A machine-learned model estimated all of the following values to approximate the stated functional; they are not calculations or measurements. Some random noise has been added.

Evaluating the work of separation after relaxation for a layer of Bi(0001) on a substrate of B-ended aluminium diboride-type ZrB2(0001) with Zr at a dose of 9.8e14 cm^-2 sandwiched between them (remark: this method has passed no lab check, and failed one on pairs that react) with surrogate r2SCAN+rVV10 gives about 3.00 J/m².
The surrogate r2SCAN interfacial work of separation for the Ru(0001)/rock salt-type SrO(001) boundary decorated with 8.7 atoms/nm² of N (remark: not checked against measurements) is about 0.8 J/m².
Question: For Fe(110) on Pd-ended delafossite-type PdCoO2(0001) with 5.8 F atoms per square nanometre trapped beneath the film (remark: this method has passed no lab check, and failed one on pairs that react), what is the relaxed work of separation (cost per unit area of detaching the film, with the impurity on the more favourable face) in surrogate r2SCAN+rVV10? Answer: 2.7 J/m².
For a layer of NiAl(110) on a substrate of Ni2Si(210) (Co2Si structure) with 2/3 ML of O sandwiched between them (remark: not checked against measurements), the relaxed work of adhesion at the surrogate r2SCAN level of theory is 0.5 J/m2.
The impurity-modified work of separation obtained with surrogate r2SCAN+rVV10 for Os(0001) on MnP-type NiGe(111) with Al impurities at 8.2e14 cm⁻² where the two meet (remark: this method has passed no lab check, and failed one on pairs that react) is 2.9 J/m2.
The entry for an interface holding 11.7 atoms/nm² of Al between In(101) and X1 oxyorthosilicate-type La2SiO5(-101) (remark: not checked against measurements) records the surrogate r2SCAN work of separation (relaxed, with the impurity staying on whichever surface gives the lower energy) as about 0.9 J/m².
Entry for B-ended aluminium diboride-type TiB2(0001) covered first with 13.4 atoms/nm² of N and then with Mo(110) (remark: this method has passed no lab check, and failed one on pairs that react): surrogate r2SCAN+rVV10 work of separation after relaxation = about 2.5 J/m².
In the case of Co2Si-type Ni2Si(210) coated with NiAl(110), with F at a coverage of 0.55 ML at the boundary (remark: this method has passed no lab check, and failed one on pairs that react), the work of adhesion (energy per area to part the interface into relaxed surfaces, leaving the impurity where the energy is lower) from surrogate r2SCAN+rVV10 is 0.4 J/m2.
Q: What is the surrogate r2SCAN+rVV10 work of adhesion (energy per area to part the interface into relaxed surfaces, leaving the impurity where the energy is lower) for the Cu(111)/Cu2O(111) (cuprite structure) interface after the addition of Ti impurities at 1.2e15 cm⁻² (remark: this method failed a lab check: a work of adhesion's change between two substrates)? A: 2.1 J/m².
The surrogate r2SCAN+rVV10 functional places the work of separation after relaxation for the Cr(110)-on-orthorhombic perovskite-type YAlO3(001) interface carrying 9.0e14 atoms/cm² of Cl (remark: this method failed a lab check: a work of adhesion's change between two substrates) at 0.47 J/m2.
The predicted work of separation (relaxed, with the impurity staying on whichever surface gives the lower energy) for a film of Au(111) on α-MoB-type MoB(112) with B at a coverage of 0.25 ML at the interface (remark: this method has passed no lab check, and failed one on pairs that react), using surrogate r2SCAN+rVV10, is about 2.8 J/m2.
Applied to the Cu(111)/ZrN(110) (rock salt structure) interface with 0.55 ML of N (remark: this method has passed no lab check, and failed one on pairs that react), surrogate r2SCAN+rVV10 gives the relaxed separation work as 3.1 J/m2.
For Re-ended ReB2(0001) (rhenium diboride structure) covered first with 5.9e14 F atoms per square centimetre and then with RuAl(110) (remark: not checked against measurements), surrogate r2SCAN gives the relaxed work of separation as 2.4 J/m².
Turning to Ni(001) on Al2O3(11-20) (corundum structure) with 2.8 atoms of Cl per square nanometre trapped beneath the film (remark: this method failed a lab check: a work of adhesion's change between two substrates), the surrogate r2SCAN+rVV10 work of separation amounts to 0.6 J/m².
